All results below come from a machine-learned surrogate that estimates what the named method would give; none is a calculation or measurement. Some random noise has been added.

Property: binding energy (positive if they attract) (between neutral defects); system: C on Ge's site next to interstitial Na in diamond-cubic Ge (Fd-3m); surrogate HSE06 hybrid DFT value: 0.2 eV.
Surrogate HSE06 hybrid DFT trapping energy (energy released when the neutral cluster binds one more neutral interstitial) for the AsV cluster in Ge with one chlorine atom in an interstitial position attached: 2.98 eV.
The E$_{b}$ (neutral pair from neutral constituents, positive = bound) that surrogate HSE06 hybrid DFT assigns to a tantalum–niobium defect pair (Ta$_\text{Ge}$–Nb$_\text{Ge}$) in zincblende SiGe (an ordered alloy) is about 1.11 eV.
With surrogate HSE06 hybrid DFT, the binding energy of the added interstitial for the vacancy-centred Zn4V cluster in diamond-cubic germanium (Fd-3m) after capturing a single lithium interstitial (remark: all defects neutral) is 1.4 eV.
Note on the defect in diamond cubic Si made by adding interstitial oxygen to a monovacancy with two C substituted in its first shell: interstitial detachment energy (cost of moving the added interstitial far from the cluster, all species neutral) with surrogate HSE06 hybrid DFT is 2.9 eV.
Surrogate HSE06 hybrid DFT puts the binding energy (positive if they attract) (between neutral defects) for Nb at a substitutional site neighboring S at a substitutional site in diamond cubic Si (Fd-3m) at 2.3 eV.
